Task: estimate the ML model of a dielectric-dependent hybrid+SOC result for the PbHfO3/LaGaO3 heterojunction on a (001) K0.5Na0.5NbO3 substrate (remark: this method failed a lab check).
Answer: hole barrier from the first layer into the second 0.86 eV

Task: estimate the ML-r2SCAN+rVV10 result for P21/m TiS3(001) on I-42d CuInS2(101) (remark: this method failed a lab check).
Answer: work of separation 0.25 J/m²

Task: estimate the ML-HSE06 result for Ba3Sn2O5S2 (I4/mmm).
Answer: estimated band gap 1.54 eV

Task: estimate the ML model of a learned potential result for a-Al0.52Si0.3Sr0.18O1.56.
Answer: density 2.98 g/cm³